Properties predicted by machine learning for materials that may not exist

1. As$_{12}$CePrRb$_6$U$_4$ (P$\bar{6}$, #174): ML-DFT-HSE06 (remark: 4f levels left out) estimated band gap 0.89 eV
2. Cr (chromium) (Im$\bar{3}$m, #229), isolated Ru solute atom: ML-DFT-r2SCAN heat of solution from its element 0.41 eV
3. BL TaCoTe$_2$: ML-r2SCAN+rVV10 (remark: this method failed a lab check) work of separation 0.372 J/m²
4. interface of zinc sulfide with indium phosphide, coherently strained to (001)-oriented GaAs: ML-HSE06 + SOC (remark: this method failed a lab check) electron barrier from the first layer into the second -0.40 eV
5. GeS$_3$SiTe$_3$Tl$_4$ (Cmc2$_1$, #36), fluorine replacing sulfur ($\mathrm{F_{S}}$), under the most favorable growth conditions for the defect: ML-r2SCAN+rVV10 with HSE06 band edges (remark: further charges may be stable) formation energy with Fermi level in mid gap 0.83 eV
6. CdCs$_2$Hg$_2$STe$_3$ (C2/m, #12): ML-DFT-HSE06 estimated band gap 2.02 eV
7. AlIrPd$_5$ (P4/mmm, #123): ML-DFT-r2SCAN bulk modulus 190 GPa
8. crystalline Os$_3$Nb–a-SiO$_2$ interface: ML-DFT-r2SCAN (remark: a learned potential made the glass) unrelaxed work of separation 1.51 J/m²
9. GaRhSc(112) surface (Pnma, #62): ML-DFT-r2SCAN surface energy 1.48 J/m2
10. C$_{18}$H$_{12}$N$_2$NiO$_4$ (C2/m, #12): ML-r2SCAN+rVV10 mean electron mass 5.0 m_e
11. Ge$_2$Si (C2, #5), temperature: 300: ML-DFT-r2SCAN mean lattice thermal conductivity with one isotope of each element at 300 K by the Boltzmann equation in r2SCAN 45 W/(m K)
12. Si$_3$Zr (Pm$\bar{3}$m, #221): ML-DFT-PBEsol bulk modulus 133 GPa
13. vanadium ditelluride/ML bismuth oxybromide: ML-r2SCAN+rVV10 unrelaxed work of separation 0.23 J/m²
14. B$_2$S$_5$Tl$_2$ (Cmcm, #63): ML-r2SCAN+rVV10 (remark: without LO-TO splitting) top optical phonon 822 cm-1
15. interface of gallium arsenide with In$_x$Al$_{1-x}$As (x = 0.8125), coherently strained to (110)-oriented InP: ML-HSE06 + SOC (remark: this method failed a lab check) hole barrier from the first layer into the second 0.10 eV
16. melt-quenched amorphous Ta$_{0.58}$Sn$_{0.24}$Nb$_{0.11}$Zn$_{0.07}$O$_{2.27}$: ML-DFT-r2SCAN (remark: a learned potential made the glass) static dielectric constant 17.4
17. melt-quenched amorphous W$_{0.52}$Ta$_{0.4}$Ti$_{0.08}$O$_{2.72}$: ML-r2SCAN+rVV10 (remark: a learned potential made the glass) Young's modulus 54 GPa
18. interface of β-(Al$_x$Ga$_{1-x}$)$_2$O$_3$ (x = 0.375) with β-Al$_{0.5}$In$_{0.25}$Ga$_{1.25}$O$_3$, coherently strained to ($\bar{2}$01)-oriented β-Al$_{0.75}$In$_{0.5}$Ga$_{0.75}$O$_3$: an ML model of a dielectric-dependent hybrid + SOC (remark: this method failed a lab check) hole barrier from the first layer into the second -0.18 eV
19. Sr5OS4 (I-4m2), Sb on S's site, in the growth that favours it most: ML-r2SCAN with HSE06 band edges (remark: further charges may be stable) formation energy with Fermi level in mid gap 1.19 eV
20. H$_3$N$_2$(0001) surface (R$\bar{3}$c, #167), from the bulk band edges: ML-DFT-HSE06 ionization energy 5.91 eV
21. amorphous Ge21As15Se49Te15: ML-r2SCAN with HSE06's shift (remark: a learned potential made the glass; this method failed a lab check) estimated Tauc gap 1.27 eV
22. melt-quenched amorphous hafnium scandium titanium oxynitride (Sc/(Hf+Sc+Ti) = 0.29, Ti/(Hf+Sc+Ti) = 0.22, N/(N+O) = 0.15): ML-r2SCAN+rVV10 (remark: a learned potential made the glass) density 6.98 g/cm³
23. Yb$_3$Ge$_5$ on top of AlGaN$_2$(0001): ML-DFT-r2SCAN interface energy 1.36 J/m²
24. BeTe$_2$Zn (I$\bar{4}$2d, #122), neutral tellurium vacancy ($\mathrm{V_{Te}}$), Te-rich: ML-r2SCAN+rVV10 defect formation energy 3.64 eV
25. Hf$_3$Si$_2$ on top of H-terminated diamond(110): ML-DFT-r2SCAN interface energy 1.18 J/m²
26. Mg0.125Zn0.875O/In0.1875Al0.0625Ga0.75N on Mg0.1875Zn0.8125O(10−10): ML-HSE06 + SOC (remark: this method failed a lab check) electron barrier from the first layer into the second -0.25 eV
27. KNp(SO4)2 (P-1): ML-DFT-HSE06 electronic permittivity 2.72
28. vanadium nitride on top of germanium(110): ML-DFT-r2SCAN interface energy 1.09 J/m²
29. C$_2$MgPb$_2$Ta$_3$ (P3m1, #156): ML-DFT-r2SCAN shear modulus 62 GPa
30. Mg$_2$O$_5$S(150) surface (C2/m, #12), from the bulk band edges: ML-DFT-HSE06 ionization energy 8.30 eV
31. orthorhombic ScAlN$_2$(110) [wurtzite (10-10)] on an orthorhombic magnesium tetraboride (001) substrate, coincidence cell 2: ML-r2SCAN+rVV10 with HSE06 band edges valence offset (film less substrate) -2.73 eV
32. amorphous As28Sb17Ge18Te24Se13: ML-DFT-HSE06 (remark: a learned potential made the glass) estimated gap without tail states 1.42 eV